Learned estimates of DFT results for real and hypothetical materials:

a-SiO2/a-HfO2 heterostructure with a ternary oxide interlayer of 50 cation% V and 50 cation% Nb by ML-DFT (r2SCAN) (remark: a learned potential made the glass; this method failed a lab check; the HfO2 is largely crystalline) → ΔVT -0.266 V
a-SiO2/a-HfO2 heterostructure with a ternary oxide interlayer of 75 cation% Te and 25 cation% Sn by ML-DFT (r2SCAN) (remark: a learned potential made the glass; this method failed a lab check; the HfO2 is largely crystalline) → ΔVT -0.653 V